Estimates, from a fitted model

# ML-estimated elastic stiffness constant C12 [GPa]; ML-estimated thermal conductivity [W/(m K)]
Hf0.45Zr0.55: 71 22.0
MnY2O4: 114 4.70
PbMg0.54Nb0.46O3 (Pm-3m): 80 1.78
Ni0.6Co0.4: 130 141
V0.51Cr0.49: 116 61
Er0.9V0.1: 31.3 2.86
AgSb3Br10: 11.6 0.321
Mg0.4Ca0.6F2: 52 5.00
Mo3.58Ir0.42: 170 18.6
Er2Co3AgGe3B3: 88 13.0
scandium tribromide (ScBr3): 9.3 1.70
Ba3.99Sr0.01PdO6: 60 1.46
InRh3Se9: 50.1 2.38
Ga0.05V2Cr15Co5: 118 7.7
TlI0.9Br0.1: 12.7 0.348
Mg0.99Mn0.01O2H2: 42.6 15.7
Zr(CrO4)2: 46.1 3.86
SrCl1.84Br0.16: 19.3 1.32
Nd2Ge2Pb2W2O15: 73 1.44
Ta0.9W0.1: 160 41.3
La2.6Ce0.25Cl4: 21.4 1.09
Nb0.92Sn0.08: 136 11.6
Cs2GeBr6: 8.4 0.53
Ga0.1B0.9P (F-43m): 76 112
MgTi2Bi4S11: 31.4 0.72
Mg3TaSnF13: 37.5 1.46
Cd2Sn: 36.7 37.8
SRu: 127 16.5
germanium(II) oxide (GeO) (P63/mmc): 36.8 6.6
LaTbAsS2: 45.5 2.15
CaWCl8: 8.1 1.14
BaP6: 19.7 2.32